Machine-learning estimates, not calculations

| Compound | Method | Remark | W_sep [J m-2] |
|---|---|---|---|
| hexagonal V₂AlC(0001)/tetragonal CuAl₂(110) interface | estimated r2SCAN+rVV10 | - | 4.7 |
| bcc V(111)/rhombohedral KYS₂(0001) interface | estimated r2SCAN+rVV10 | this method failed a lab check: work of separation | 0.5 |
| tetragonal RbAlF₄(100)/tetragonal SrAu₂O₄(100) interface | estimated r2SCAN+rVV10 | - | 1.2 |
| I4/mmm HfH2(101) on P6/mmm MgB2(10-10) | estimated r2SCAN+rVV10 | - | 3.6 |
| TiSi₂(010) [Cmcm]/cubic V₃Sn(111) interface | estimated r2SCAN+rVV10 | - | 3.9 |
| orthorhombic FeAl₆(100)/tetragonal Hf₃Ge₂(110) interface | estimated r2SCAN+rVV10 | - | 3.3 |
| Fm-3m BaO(100) on P212121 As2O5(100) | estimated r2SCAN+rVV10 | - | 1.5 |
| tetragonal Sn(101)/monoclinic NbAs₂(001) interface | estimated r2SCAN+rVV10 | - | 2 |
| cubic TiRu(110)/fcc Ni(100) interface | estimated r2SCAN+rVV10 | - | 4.9 |
| cubic PbS(111)/rock-salt LiI(111) interface | estimated r2SCAN+rVV10 | - | 0.8 |
| hexagonal BaAg₅(0001)/trigonal TiTe₂(0001) interface | estimated r2SCAN+rVV10 | - | 1 |
| Pm-3m TiRe(111) on P42/mnm RuO2(100) | estimated r2SCAN+rVV10 | - | 5.4 |